Output of a DFT surrogate

Within ML-r²SCAN, Dy3In12Ru4 (P63/mmc) is found to have a longitudinal elastic wave velocity (vl) of 4.16 km/s.
Within ML-r²SCAN+rVV10, La3AsSe6 (P21/m) is found to have a longitudinal elastic wave velocity (vl) of 3.51 km/s.
Within ML-r²SCAN+U, aluminum titanate (Cmcm) is found to have a longitudinal elastic wave velocity (vl) of 9.41 km/s.
Within ML-r²SCAN, Sc2SeS2 (C2/c) is found to have a longitudinal elastic wave velocity (vl) of 5.71 km/s.
Ba6PdMoGa2 (R3) was studied in ML-r²SCAN, where its longitudinal elastic wave velocity (vl) equals 2.48 km/s.
Within ML-r²SCAN, HfTi12Ga6Fe3O2 (P-3m1) is found to have a longitudinal elastic wave velocity (vl) of 6.01 km/s.
AsCa4In (P4/mmm) was studied in ML-r²SCAN, where its longitudinal elastic wave velocity (vl) equals 4.57 km/s.
Within ML-r²SCAN, Ga8NSb7 (F-43m) is found to have a longitudinal elastic wave velocity (vl) of 4.21 km/s.